Q: What does ML-DFT (r2SCAN) give for SnAl5P (space group P4/mmm)?
A: The room-temperature resistivity is 12.2 μΩ·cm.

Q: What does ML-r²SCAN+rVV10 give for the (101) surface of AgZnGaTe3 (space group C2221)?
A: The ionization potential (IP) is 5.36 eV.

Task: estimate the ML-DD-RSH-CAM result for O vacancy in Sc2(CO3)3 (space group I213) (remark: further charges may be stable).
Answer: (1+/0) level relative to the valence band maximum 5.30 eV

Task: estimate the ML-DFT (r2SCAN) result for Ni2In3 on H-terminated diamond(111).
Answer: interfacial energy -0.10 J/m2

Task: estimate the ML model of the study of adsorption in HSE06+D4 (starting from r²SCAN+rVV10's structures) result for the Y3PtGa3 (20-1) surface (space group C2/m).
Answer: HCOO adsorption energy (HSE06+D4) -3.50 eV

Task: estimate the ML-DFT (r2SCAN) result for Co3NiAsRhAu3 (space group I4/mmm).
Answer: plasma frequency 4.48 eV

Q: What does ML-DFT (r2SCAN) give for Ag4HfTe4 (space group I-42m)?
A: The ε_elec from r2SCAN is 7.81.

Task: estimate the ML-r²SCAN+U+rVV10 and HSE06 result for Ni2AuF6 (space group P21/c).
Answer: high-frequency relative permittivity 2.82

Q: What does ML-r²SCAN+rVV10 give for Fr4Rb8At3I6Cl3 (space group Fddd)?
A: The hole mass is 4.1 m_0.

Task: estimate the ML-HSEsol result for CsRb2ScSe3 (space group C2/m) (remark: without LO-TO splitting).
Answer: highest Γ-point phonon frequency 319 1/cm

Q: What does ML-DFT (r2SCAN) give for Mo3Si on top of SiO2 (remark: a learned potential made the glass; this method failed a lab check)?
A: The effective gate work function φm,eff is 4.12 eV.

Q: What does ML-DFT (r2SCAN) give for Be15Ge16AsP32 (space group P-4)?
A: The bulk elastic modulus is 89 GPa.